Q: What does ML-DFT-r2SCAN give for Y3Ga4HgPd5Au4 (space group C222)?
A: The formation enthalpy with spin-orbit coupling is -0.69 eV per atom.